ML-r2SCAN+rVV10 predicts that I8H6Br2Cl2CuN4 (P21/c) has a Poisson's coefficient ν of 0.29.

ML-DFT (r2SCAN) gives CePd4H2Al (R-3m) a Poisson's coefficient ν of 0.37.